ML-r2SCAN+rVV10 gives the In (101)–1L WSSe (Se side down) interface a work of separation without relaxation of 0.40 J m⁻².
ML-r2SCAN+rVV10 predicts that the Pd (110)–1L BiOBr interface has a work of separation without relaxation of 0.84 J m⁻².
ML-r2SCAN+rVV10 gives the MoSi$_2$ (110)–1L SnO interface a work of separation without relaxation of 1.30 J m⁻².
ML-r2SCAN+rVV10 predicts that the Fe (110)–1L SnS$_2$ interface has a work of separation without relaxation of 5.84 J m⁻².
ML-r2SCAN+rVV10 predicts that the Co (10$\bar{1}$0)–1L GeS interface has a work of separation without relaxation of 2.93 J m⁻².
ML-r2SCAN+rVV10 gives monolayer Sb2Te3 on TaN(100) a work of separation without relaxation of 1.86 J m⁻².
ML-r2SCAN+rVV10 predicts that the Pt$_3$Sn (111)–1L MoSi$_2$N$_4$ interface has a work of separation without relaxation of 0.47 J m⁻².
ML-r2SCAN+rVV10 gives the In (101)–1L WSi$_2$N$_4$ interface a work of separation without relaxation of 0.32 J m⁻².
ML-r2SCAN+rVV10 predicts that the Pd (100)–1L MoTe$_2$ interface has a work of separation without relaxation of 1.71 J m⁻².
ML-r2SCAN+rVV10 predicts that the Fe (100)–1L MoS$_2$ interface has a work of separation without relaxation of 1.57 J m⁻².
ML-r2SCAN+rVV10 predicts that the Pd (111)–1L SnSe$_2$ interface has a work of separation without relaxation of 2.02 J m⁻².
ML-r2SCAN+rVV10 predicts that monolayer PbI2 on TiSe2 has a work of separation without relaxation of 0.20 J m⁻².
ML-r2SCAN+rVV10 predicts that the Os (0001)–1L WSi$_2$N$_4$ interface has a work of separation without relaxation of 0.45 J m⁻².
ML-r2SCAN+rVV10 predicts that the Al (100)–1L ZrS$_3$ interface has a work of separation without relaxation of 0.70 J m⁻².
ML-r2SCAN+rVV10 predicts that the ZrTe$_2$–1L PtTe$_2$ interface has a work of separation without relaxation of 0.26 J m⁻².
ML-r2SCAN+rVV10 gives monolayer SnSe2 on AuIn2(111) a work of separation without relaxation of 0.83 J m⁻².